| Crystal | Method | Contact potential difference (CPD) [eV] |
|---|---|---|
| In(110) (I4/mmm)/IrSi(101) (Pnma) | ML-r2SCAN+rVV10 | -1.1 |
| YSi2(001) (I4_1/amd)/PtSi(011) (Pnma), lattice match 3 | ML-r2SCAN+rVV10 | -0.5 |
| Ru2Si(010) (Pnma)/TiAl3(001) (I4/mmm) | ML-r2SCAN+rVV10 | 0.5 |
| P4/mmm TiAlN2(001) [rock salt (100)] on Fm-3m LaMg3(110) | ML-r2SCAN+rVV10 | -2.0 |
| Fm-3m TaC(100) on Pa-3 PdSb2(100) | ML-r2SCAN+rVV10 | -1.1 |
| Pmmn Cu3Ge(001) on Fm-3m PrH2(110) | ML-r2SCAN+rVV10 | 2.9 |
| MnPt(110) (P4/mmm)/Cu(111) (Fm-3m), lattice match 3 | ML-r2SCAN+rVV10 | -0.3 |
| HfMo2(111) (Fd-3m)/Hf2Te(001) (C2/m) | ML-r2SCAN+rVV10 | 1.3 |
| P63/mmc Ti2GaN(0001) on P63/mmc Ti(0001), fit 3 | ML-r2SCAN+rVV10 | 0.2 |
| Nb(110) (Im-3m)/Co2MnSn(110) (Fm-3m) | ML-r2SCAN+rVV10 | 0.1 |
| TiAl3(112) (I4/mmm)/IrO2(110) (P4_2/mnm) | ML-r2SCAN+rVV10 | -1.8 |
| VRh3(100) (Pm-3m)/Ti3AlC2(0001) (P6_3/mmc) | ML-r2SCAN+rVV10 | 0.2 |
| SrSn2As2(0001) (R-3m)/CrB(111) (Cmcm), lattice match 4 | ML-r2SCAN+rVV10 | -1.4 |
| TiGe2(111) (Fddd)/Ti2N(110) (P4_2/mnm) | ML-r2SCAN+rVV10 | 1.0 |
| Mo3Al2C(100) (P4_132)/AlB2(0001) (P6/mmm) | ML-r2SCAN+rVV10 | -1.5 |
| MoGe2(100) (Pnma)/TaN(100) (Fm-3m), lattice match 2 | ML-r2SCAN+rVV10 | 1.8 |
| ZrTe3(001) (P2_1/m)/Cu(110) (Fm-3m), lattice match 3 | ML-r2SCAN+rVV10 | 0.4 |
| Co(111) (Fm-3m)/Nb3Au(111) (Pm-3n) | ML-r2SCAN+rVV10 | 1.1 |
| NdGa2(0001) (P6/mmm)/Pd(100) (Fm-3m) | ML-r2SCAN+rVV10 | -1.3 |
| MoC(11-20) (P-6m2)/CoGa3(100) (P4_2/mnm) | ML-r2SCAN+rVV10 | -0.1 |
| CoSi2(110) (Fm-3m)/V2AlC(0001) (P6_3/mmc) | ML-r2SCAN+rVV10 | 0.1 |
| Nb5Si3(110) (I4/mcm)/Nb2GaC(0001) (P6_3/mmc), lattice match 2 | ML-r2SCAN+rVV10 | -0.6 |
| LaS(100) (Fm-3m)/La(0001) (P6_3/mmc) | ML-r2SCAN+rVV10 | -1.4 |
| PrPt2(100) (Fd-3m)/Al(100) (Fm-3m) | ML-r2SCAN+rVV10 | -0.2 |